Approximate values from a learned model for real and hypothetical materials (not first-principles results):

Task: estimate the ML-r2SCAN+rVV10 with HSE06 band edges result for a cubic PrMg(100)/cubic CoCr2O4(100) Schottky contact (remark: this method failed a lab check; 4f levels left out).
Answer: φ_Bn 1.6 eV

Task: estimate the ML-r2SCAN+rVV10 with HSE06 band edges result for a cubic SrTl(100)/cubic LuNiSb(110) Schottky contact (remark: this method failed a lab check).
Answer: φ_Bn 0.3 eV

Q: What does ML-r2SCAN+rVV10 with HSE06 band edges give for a W(111) [Im-3m]/rhombohedral InF3(10-14) Schottky contact (remark: this method failed a lab check)?
A: The φ_Bn is 0.9 eV.

Task: estimate the ML-r2SCAN+rVV10 with HSE06 band edges result for an orthorhombic TiSi(210)/cubic HfO2(111) Schottky contact (remark: this method failed a lab check).
Answer: φ_Bn 1.6 eV

Task: estimate the ML-r2SCAN+rVV10 with HSE06 band edges result for a hexagonal Os(0001)/hexagonal ZnS(0001)A [4H polytype] Schottky contact (remark: this method failed a lab check).
Answer: φ_Bn 1.9 eV

Task: estimate the ML-r2SCAN+rVV10 with HSE06 band edges result for P63/mmc Re(0001) on Fd-3m Gd2Ti2O7(110) (remark: this method failed a lab check; 4f levels left out).
Answer: φ_Bn 0.7 eV

Q: What does ML-r2SCAN+rVV10 with HSE06 band edges give for an orthorhombic ZrSi2(021)/tetragonal InGaSb2(100) [zincblende (110)] Schottky contact (remark: this method failed a lab check)?
A: The φ_Bn is -0.2 eV.

Task: estimate the ML-r2SCAN+rVV10 with HSE06 band edges result for a cubic Al(111)/orthorhombic PtF4(010) Schottky contact (remark: this method failed a lab check).
Answer: φ_Bn 1.2 eV

Q: What does ML-r2SCAN+rVV10 with HSE06 band edges give for a hexagonal ZrTe(10-11)/cubic Na2Se(111) Schottky contact, fit 2 (remark: this method failed a lab check)?
A: The φ_Bn is 0.0 eV.

Task: estimate the ML-r2SCAN+rVV10 with HSE06 band edges result for a cubic ZrIr3(111)/cubic VFeSb(110) Schottky contact, fit 2 (remark: this method failed a lab check).
Answer: φ_Bn 0.7 eV

Task: estimate the ML-r2SCAN+rVV10 with HSE06 band edges result for P63/mmc Re(10-10) on I41/a NbO2(101), fit 2 (remark: this method failed a lab check).
Answer: φ_Bn 0.4 eV

Task: estimate the ML-r2SCAN+rVV10 with HSE06 band edges result for an orthorhombic W2C(111)/orthorhombic Ca3VN3(100) Schottky contact (remark: this method failed a lab check).
Answer: φ_Bn 0.9 eV